# Output of a DFT surrogate for materials that may not exist

Compound & Symmetry & Case & Method & Remark & Result \\
\hline
PdSeSr2 & I41/amd & Se_i defect, in the growth that favours it most & ML-r2SCAN with HSE06 band edges & further charges may be stable & formation energy with Fermi level in mid gap 1.80 eV \\
lanthanum oxytelluride (La2O2Te) & I4/mmm & La_i defect, in the growth that favours it most & ML-r2SCAN with HSE06 band edges & further charges may be stable & formation energy with Fermi level in mid gap 4.72 eV \\
BaSrSn2Se4 & P2 & Sb on Se's site & an ML model of the study of a defect (r2SCAN+rVV10, against HSE06's band edges, with one trapped carrier's self-interaction removed) & further charges may be stable & defect's formation energy in mid-gap, under the growth that favours it 0.76 eV \\
Cd3SSe2 & Cc & F_Se defect & an ML model of the study of a defect (r2SCAN+rVV10, against HSE06's band edges, with one trapped carrier's self-interaction removed) & further charges may be stable & defect's formation energy in mid-gap, under the growth that favours it 0.66 eV \\
Sr2CaCdO4 & Pmmm & Cl on O's site, in the growth that favours it most & ML-r2SCAN with HSE06 band edges & further charges may be stable & formation energy with Fermi level in mid gap 0.97 eV \\
germanium(IV) oxide (GeO2) & C2/c & As_Ge defect, in the growth that favours it most & ML-r2SCAN with HSE06 band edges & further charges may be stable & formation energy with Fermi level in mid gap 0.13 eV \\
barium zinc oxide (BaZnO2) & R-3m & N_O defect, in the growth that favours it most & ML-r2SCAN with HSE06 band edges & further charges may be stable & formation energy with Fermi level in mid gap 3.10 eV \\
CdCu2S2Sb2Sn & C2 & V_Sb defect, in the growth that favours it most & ML-r2SCAN with HSE06 band edges & further charges may be stable & formation energy with Fermi level in mid gap 1.34 eV \\
SrPdS2 & I41/amd & S on Sr's site, in the growth that favours it most & ML-r2SCAN with HSE06 band edges & further charges may be stable & formation energy with Fermi level in mid gap 1.92 eV \\
Mn3Se5Si & P2221 & Mn_Si defect, in the growth that favours it most & ML-r2SCAN+rVV10 with HSE06 band edges & further charges may be stable & formation energy with Fermi level in mid gap 0.63 eV \\
Ag2HgS4Si & I-42m & H_i defect, in the growth that favours it most & ML-r2SCAN with HSE06 band edges & further charges may be stable & formation energy with Fermi level in mid gap 0.97 eV \\
AgPS4Zn & Pna21 & Sr_Ag defect, in the growth that favours it most & ML-r2SCAN with HSE06 band edges & further charges may be stable & formation energy with Fermi level in mid gap 1.87 eV \\
GeSc2Se4 & Fd-3m & Sn_Sc defect & an ML model of the study of a defect (r2SCAN+rVV10, against HSE06's band edges) & further charges may be stable & defect's formation energy in mid-gap, under the growth that favours it 0.01 eV \\
Bi2O2(SO4) & C2/c & Sb on S's site & an ML model of the study of a defect (r2SCAN, against HSE06's band edges, with one trapped carrier's self-interaction removed) & further charges may be stable & defect's formation energy in mid-gap, under the growth that favours it 1.30 eV \\
cadmium diphosphide (CdP2) & P43212 & Ag_i defect & an ML model of the study of a defect (r2SCAN, against HSE06's band edges) & further charges may be stable & defect's formation energy in mid-gap, under the growth that favours it 1.37 eV \\
InO6Sr2Ta & C2/m & F_O defect, in the growth that favours it most & ML-r2SCAN with HSE06 band edges & further charges may be stable & formation energy with Fermi level in mid gap 0.21 eV \\
CuLu3O5 & R-3 & O_i defect, in the growth that favours it most & ML-r2SCAN with HSE06 band edges & further charges may be stable & formation energy with Fermi level in mid gap -0.15 eV \\
BaFe2GeSe6 & P1 & V_Se defect, in the growth that favours it most & ML-r2SCAN with HSE06 band edges & further charges may be stable & formation energy with Fermi level in mid gap 1.23 eV \\
Fr2Np2O7 & C2 & Br_O defect, in the growth that favours it most & ML-r2SCAN with HSE06 band edges & further charges may be stable & formation energy with Fermi level in mid gap 1.34 eV \\
FePS & P21/c & Br_S defect, in the growth that favours it most & ML-r2SCAN with HSE06 band edges & further charges may be stable & formation energy with Fermi level in mid gap 2.58 eV \\
Mg3MoO6 & R-3 & Ga_Mg defect, in the growth that favours it most & ML-r2SCAN with HSE06 band edges & further charges may be stable & formation energy with Fermi level in mid gap -0.81 eV \\
tin(IV) oxide (SnO2) & P42/mnm & Cu_i defect & an ML model of the study of a defect (r2SCAN, against HSE06's band edges) & further charges may be stable & defect's formation energy in mid-gap, under the growth that favours it 0.87 eV \\
silicon oxide phosphate (Si5O(PO4)6) & R-3 & Ga_Si defect, in the growth that favours it most & ML-r2SCAN with HSE06 band edges & further charges may be stable & formation energy with Fermi level in mid gap -0.34 eV \\
wurtz-kesterite CZSiS & - & N_S defect, in the growth that favours it most & ML-r2SCAN with HSE06 band edges & further charges may be stable & formation energy with Fermi level in mid gap 1.64 eV \\
LaO6PbRhTi & R3 & Al_Ti defect & an ML model of the study of a defect (r2SCAN, against HSE06's band edges, with one trapped carrier's self-interaction removed) & further charges may be stable & defect's formation energy in mid-gap, under the growth that favours it -0.16 eV \\
Cr2KO8Tb & P212121 & V_Tb defect, in the growth that favours it most & ML-r2SCAN with HSE06 band edges & further charges may be stable & formation energy with Fermi level in mid gap 5.21 eV \\
Li2Sn2Te3 & R-3m & H_i defect & an ML model of the study of a defect (r2SCAN, against HSE06's band edges) & further charges may be stable & defect's formation energy in mid-gap, under the growth that favours it 1.55 eV \\
As3PZn2Zr2 & C2 & V_Zn defect, in the growth that favours it most & ML-r2SCAN with HSE06 band edges & further charges may be stable & formation energy with Fermi level in mid gap 1.51 eV \\
Ac2La6Se3N6 & P-1 & La vacancy, in the growth that favours it most & ML-r2SCAN with HSE06 band edges & further charges may be stable & formation energy with Fermi level in mid gap 4.23 eV \\
magnesium thioindate (MgIn2S4) & Fd-3m & S_i defect, in the growth that favours it most & ML-r2SCAN with HSE06 band edges & further charges may be stable & formation energy with Fermi level in mid gap 1.46 eV \\
InNaTe2 & I-42d & In_Te defect, in the growth that favours it most & ML-r2SCAN with HSE06 band edges & further charges may be stable & formation energy with Fermi level in mid gap 2.00 eV \\
barium magnesium niobium oxide (Ba3MgNb2O9) & P-3m1 & K_Ba defect, in the growth that favours it most & ML-r2SCAN with HSE06 band edges & further charges may be stable & formation energy with Fermi level in mid gap -0.12 eV \\